Throughout this document, values are a machine-learned model's estimates of what the named functional would produce, not calculations or measurements. Some random noise has been added.

Our estimated DFT-HSE06 estimate of the binding energy of the complex (positive = bound) for neutral defects for a Ni–Zr defect pair (Ni_Si–Zr_Si) in diamond cubic Si is 1.9 eV.
Q: What is the estimated DFT-HSE06 binding energy E$_{b}$ (positive if bound) for neutral defects for the (Cr$_\text{i}$ + Ta$_\text{i}$) complex in α-Ge? A: 1.4 eV.
Result for a pair made of barium at the silicon position and oxygen at an interstitial site (Ba(Si)–O(i)) in zinc-blende Si0.5Ge0.5 (F-43m, ordered mixed crystal), estimated DFT-HSE06 level, pair binding energy (neutral defects, positive if bound): 1.3 eV.
The estimated DFT-HSE06 pairing energy (neutral pair from neutral constituents, positive if bound) for the F-Nb pair (Fᵢ–Nb_Si) in zinc-blende GeSi (ordered alloy structure) is 2.36 eV.
With exchange and correlation described by estimated DFT-HSE06, the binding energy (positive if they attract) (between neutral defects) for a Na–Ta defect pair (Na_Ge–Ta_i) in zinc-blende Si0.5Ge0.5 (ordered mixed crystal) is 2.6 eV.
Modelling one H atom in an interstitial position trapped by the vacancy-centred Se3V cluster in diamond cubic silicon (remark: all defects neutral) with estimated DFT-HSE06, one finds that the stepwise interstitial binding energy is 3.0 eV.
Checked the estimated DFT-HSE06 binding energy (positive if bound) for neutral pair from neutral constituents for a substitutional fluorine dopant adjacent to manganese in an interstitial position in Ge and got 2.41 eV.
According to estimated DFT-HSE06, the pair binding energy (neutral pair from neutral constituents, positive means attraction) for a pair made of interstitial lithium and interstitial titanium (Li_{i}–Ti_{i}) in Ge equals about 0.9 eV.
